Estimated by a model fitted to DFT

When Si-vacancy-assisted migration of Si-site K in 3C-SiC (charge state +1) is calculated with estimated r²SCAN, the migration barrier is 5.21 eV.
We ran surrogate r²SCAN on Sc migration by the vacancy mechanism in Si (Fd-3m) (diamond-cubic, on Si's site, paired with a vacancy of Si, charge -2) and found that its migration barrier is 2.03 eV.
We ran ML-estimated r²SCAN on Zr-vacancy-assisted migration of Zr-site Ge in tetragonal ZrO2 (charge state -4) and found that its migration barrier is 2.74 eV.
When F diffusing interstitially in orthorhombic Si2N2O (charge state +1) is calculated with surrogate HSE, the migration barrier is 1.68 eV.
When Co diffusing interstitially in rock-salt MgO (charge state +3) is calculated with estimated HSE, the migration barrier is 0.92 eV.